# Surrogate-model predictions for materials that may not exist (not calculations)

Formula	Space group	System	Functional	Remark	Result
Rh with Sn in solid solution (900 K)	-	-	ML-r²SCAN	-	free energy of solute segregation to grain boundaries -0.52 eV
Cl2 S4 V1 W2	P1	-	ML-HSE	-	ε_inf 8.6
junction between In0.25Al0.75Sb and In0.8125Al0.1875As0.75P0.25 on a (110) InAs substrate	-	-	ML-HSE06 + SOC	this method failed a lab check	CBM of In0.8125Al0.1875As0.75P0.25 relative to In0.25Al0.75Sb -1.02 eV
cerous arsenate (CeAsO4)	I41/amd	-	ML-HSE	-	ε_inf 3.30
non-crystalline Y2O3–Al2O3–HfO2 (45 mol% Y2O3, 21.7 mol% Al2O3, 33.3 mol% HfO2)	-	-	ML-r²SCAN	a learned potential made the glass	dielectric constant κ (static) 16.5
Cl4 Eu1 Rb2(110) surface	I4/mmm	from the bulk band edges	ML-r2SCAN+rVV10	-	ionization potential (IP) 3.19 eV
GeV(BO3)2	R-3	-	ML-r2SCAN+U	-	bulk modulus B_0 189 GPa
Ge7 Li16 S16 Se8 Sn1	C2	-	ML-r²SCAN	-	bulk modulus B_0 31.6 GPa